Estimates, from a fitted model

Columns: ML-estimated melting point [K]; ML-estimated coefficient of thermal conductivity [W/(m K)]
MgTa is 1683 29.9
ZrAl4 is 1548 26.9
Sn2HI3Cl2 is 447 0.468
La7Co2Ge2Au2 is 1156 0.74
Fe-Ru-In compound Fe26Ru8In9 is 1418 11.8
hafnium phosphide (Hf5P3) is 2531 6.6
CsTcO4 is 816 1.55
thallium platinum chloride (Tl2PtCl4) is 653 0.65